Surrogate-model predictions for known or invented materials (not calculations):

| Compound | Theory | Remark | Density [g/cm³] |
|---|---|---|---|
| Si0.48Ge0.34Zr0.18O2 glass | ML-r2SCAN+rVV10 | a learned potential made the glass | 3.18 |
| non-crystalline B25Cu5Fe70 | ML-DFT (r2SCAN) | a learned potential made the glass | 7.32 |